Estimated by a model fitted to DFT

{"compound": "monoclinic HfO2", "space_group": "P21/c", "system": "interstitial Cu next to interstitial N", "method": "surrogate HSE06 hybrid DFT", "binding energy (positive if they attract) (Cu_i(+1) + N_i(0) → Cu_i–N_i(+1)) [eV]": 0.82}